A machine-learned model estimated all of the following values to approximate the stated functional; they are not calculations or measurements. Some random noise has been added.

Estimated r2SCAN puts the segregation energy (final minus initial energy as the dopant leaves the semiconductor interior for the best interface site) for the C_Ge substitutional defect located at the Ge(001)/Cr boundary (remark: an idealized interface) at -1.4 eV.
Estimated r2SCAN | Pt at an interstitial site at an interface site in the CuTe/Si(110) stack (remark: an idealized interface) | bulk-to-interface segregation energy | about -1.76 eV
Based on estimated r2SCAN, the best-site segregation energy for TiIr3 on Si(001) with interstitial Mo at the interface (remark: an idealized interface) is estimated at -1.9 eV.
Here the interface segregation energy for a single Cl interstitial at the interface of Gd3Si5 (AlB2 type with ordered vacancies) on SiGe(110) (remark: an idealized interface) is given by estimated r2SCAN as about -5.0 eV.
If you need the dopant segregation energy for the Sc_i defect at the junction of Er5Si3 and Ge(001) (remark: an idealized interface), estimated r2SCAN gives -2.42 eV.
If you need the interface segregation energy for the Sb-on-Ge substitution placed at the Ni3Ge-on-Ge(111) interface (remark: an idealized interface), estimated r2SCAN gives -1.2 eV.
What does estimated r2SCAN give for the best-site segregation energy (interface minus semiconductor interior) of amorphous SiO1.22N0.52 on Si(001) with P substituting for Si at the interface (remark: an idealized interface; a learned potential made the glass)? -0.66 eV.
